# Estimates from a network trained on simulations for real and hypothetical materials (not simulated directly)

With ML-r2SCAN, we obtain for Mg4Al2Si3Os6 (Pmc21) an intraband plasma frequency of 2.4 eV. With ML-r2SCAN+rVV10 with HSE06 band edges, we obtain for ZnCO3 (10-14) with a PrBr3 (11-20) overlayer (remark: 4f levels left out) a valence band discontinuity ΔEv (positive if higher in PrBr3) of 0.5 eV. Calculations on Rb4Ac3BiS8 (R-3m) with ML-r2SCAN+rVV10 yield a mh* of 2.0 m0. Calculations on ZrPd3 on InAs(110) with ML-r2SCAN yield an energy per unit interface area of 0.9 J/m². With ML-r2SCAN, we obtain for Li3Zr22Ti2Zn24Fe9 (R-3m) a predicted VBM–CBM gap of 0.0 eV. With ML-RPBE, we obtain for the (010) surface of SrCd2O3 (Immm) a RPBE-calculated hydrogen adsorption energy ΔE_H* of -0.2 eV. With ML-r2SCAN+rVV10 with HSE06 band edges, we obtain for In (101) deposited on X2 oxyorthosilicate-type Y2SiO5 (−111) a φBn of 2.6 eV. With ML-r2SCAN, we obtain for LaScO2Te (I4mm) (absolute temperature 300 K) an isotopically pure lattice thermal conductivity of 6 W/m·K. With ML-r2SCAN+rVV10 with HSE06 band edges, we obtain for Sb_Te in ordered Hg0.5Cd0.5Te (P3m1) (Δμ at the growth limit of lowest defect ΔHf) (remark: further charges may be stable) a defect formation energy with EF halfway between the VBM and CBM of 0.8 eV. Calculations on Ta14S41(S2) (P-1) with ML-HSE06 yield a predicted VBM–CBM gap of 0.7 eV. Calculations on Be2SeS (P-4m2) with ML-r2SCAN+rVV10 (remark: without LO-TO splitting) yield a top zone-centre optical mode of 621 cm-1. Calculations on silver thioarsenate (Pmn2_1) with ML-r2SCAN yield a static dielectric constant of 10. Calculations on the (10-11) surface plane of Ta2W3Mn2 (R-3m) with ML-r2SCAN yield a specific surface energy of 3.2 J/m². With ML-r2SCAN+rVV10, we obtain for Sc2TeSe2 (R3m) (at 300 K) an isotopically pure lattice thermal conductivity of 6 W/m·K. With ML-PBEsol, we obtain for the (0 1 0) surface plane of La2MnIr2 (Immm) an E_vac − EF of 3.2 eV. Calculations on Cu9Ni3Se8S4 (P-6) with ML-r2SCAN yield a bulk modulus of 75 GPa. Calculations on 4H-SiC (0001) covered by ZrZn with ML-r2SCAN with HSE06 band edges (remark: this method failed a lab check) yield a φBn of 1.2 eV. With ML-r2SCAN+rVV10, we obtain for a-Zn0.71Zr0.15Si0.14O1.29 (remark: a learned potential made the glass) a gravimetric density of 5.0 g/cm3. With ML-r2SCAN+rVV10, we obtain for NiAl (110) deposited on W5Si3-type Mo5Si3 (101) (remark: this method failed a lab check) a reversible work per unit area to separate the interface into two free surfaces of 3.5 J/m². With ML-r2SCAN+rVV10, we obtain for the ZrIr3 (110)/SiC (110) [F-43m] interface (remark: this method failed a lab check) a work per unit area to separate the interface into two free surfaces of 4.2 J/m². With ML-r2SCAN+rVV10, we obtain for the PtTe2/1L-phosphorene junction a work per unit area to rigidly separate the interface of 0.3 J/m². With ML-r2SCAN, we obtain for InAlP2 (001) covered by Au3Cu an energy per unit interface area of 0.5 J/m². Calculations on GaP/GaP0.4375As0.5625, (001) orientation, at the in-plane lattice constant of InP with ML-HSE06 + spin-orbit coupling (remark: this method failed a lab check) yield a valence band discontinuity ΔEv (positive if higher in GaP) of -0.1 eV. With ML-r2SCAN+rVV10 with HSE06 band edges, we obtain for P63/mmc WB2(0001) on R-3m RbTbSe2(10-14), fit 2 (remark: this method failed a lab check; 4f levels left out) a φBn of 0.5 eV.